Calculated results with some random noise added

approximate HSE06 predicts that interstitial Ni atoms, q = +2 in rhombohedral YOF (unpaired electrons: 2) (remark: In r2SCAN the search met a form with two or more host atoms on other elements' sites, 2.5 eV under the path's top) has an activation energy for migration (within the (0 0 1) plane) of 2.68 eV.